Rough figures, taken from calculations and perturbed at random.

This section concerns Au migration by the interstitial mechanism in SiC (P63mc, 4H, charge +1), whose migration barrier (within the (0 0 1) plane) in approximate DFT-r2SCAN is 0.65 eV.
With approximate DFT-r2SCAN, the migration barrier (in all three dimensions) for Sn migration by the vacancy mechanism in CoSi2 (Fm-3m, fluorite-type, on Co's site, paired with a vacancy of Co) (remark: In r2SCAN the search met a form with two or more host atoms on other elements' sites, 1.5 eV under the path's top) is about 2.60 eV.
For Ta migration by the vacancy mechanism in TiO2 (P42/mnm, rutile, on Ti's site, paired with a vacancy of Ti, charge -3), approximate DFT-HSE06 gives the migration barrier (along [0 0 1]) as 2.22 eV.
With exchange and correlation described by approximate DFT-r2SCAN, the migration barrier (at least along [0 0 1]) for As migration by the interstitial mechanism in GeO2 (P3121, α-quartz, charge -1) is 1.02 eV.
The approximate DFT-HSE06 prediction for the migration barrier (in all three dimensions) of lanthanum interstitial migration in rutile SnO₂ (+3 charge state) (remark: The lowest form's or the saddle's largest moves, in the smaller cell and then in HSE06, add up to over 0.8 Å, so HSE06's value is less sure) is 2.37 eV.
The table lists the approximate DFT-r2SCAN migration barrier (within the (0 0 1) plane) for aluminum interstitial migration in hexagonal BN (+3 charge state) as 0.53 eV.
The approximate DFT-r2SCAN number for the migration barrier (along [0 0 1]) of tantalum interstitial migration in rutile GeO₂ (+3 charge state) is 2.80 eV.
Going by approximate DFT-HSE06, the migration barrier (in all three dimensions) for fluorine interstitial migration in zinc-blende BN (+1 charge state) (remark: r2SCAN's barrier changed by +0.38 eV from the smaller supercell to the larger, so it may not be converged in the cell's size) should be about 2.20 eV.
Question: For antimony interstitial migration in rhombohedral LaAlO₃ (+1 charge state) (remark: r2SCAN's barrier changed by -0.58 eV from the smaller supercell to the larger, so it may not be converged in the cell's size; The lowest form's or the saddle's largest moves, in the smaller cell and then in HSE06, add up to over 0.8 Å, so HSE06's value is less sure), what is the migration barrier (in all three dimensions) in approximate DFT-r2SCAN? Answer: about 1.25 eV.
In this work, the migration barrier (along [0 0 1]) for iron interstitial migration in orthorhombic Si₂N₂O (+2 charge state, unpaired electrons: 4) at the approximate DFT-HSE06 level is 1.08 eV.
Note that the approximate DFT-HSE06 migration barrier (in all three dimensions) for zirconium interstitial migration in zinc-blende GaAs (+1 charge state, unpaired electrons: 3) (remark: If the spin changes on the way, to 1 unpaired electrons, the barrier in r2SCAN could be as low as 1.26 eV) is 2.70 eV.
Going by approximate DFT-r2SCAN, the migration barrier (in all three dimensions) for nitrogen-vacancy-assisted migration of nitrogen-site oxygen in zinc-blende BN (+2 charge state) (remark: The guest and the vacancy have formal charges of one sign, so they may repel, and be kept together only by the definition) should be about 6.20 eV.
When zinc interstitial migration in zircon-type ZrSiO₄ (+2 charge state) is treated with approximate DFT-r2SCAN, the migration barrier (along [0 0 1]) is 0.15 eV.
Result for Ar migration by the interstitial mechanism in GaP (F-43m, zinc-blende, charge 0), approximate DFT-r2SCAN level, migration barrier (in all three dimensions): 1.03 eV.
This section concerns hafnium-vacancy-assisted migration of hafnium-site yttrium in polar orthorhombic HfO₂ (-5 charge state) (remark: The r2SCAN search in the smaller supercell gave a path whose top lies 0.7 eV above this path's highest saddle in that same cell; The guest and the vacancy have formal charges of one sign, so they may repel, and be kept together only by the definition), whose migration barrier (along [0 0 1]) in approximate DFT-HSE06 is 2.28 eV.
The approximate DFT-HSE06 value of the migration barrier (along [0 0 1]) for boron interstitial migration in α-quartz GeO₂ (+3 charge state) (remark: r2SCAN's barrier changed by +0.32 eV from the smaller supercell to the larger, so it may not be converged in the cell's size) is 1.1 eV.
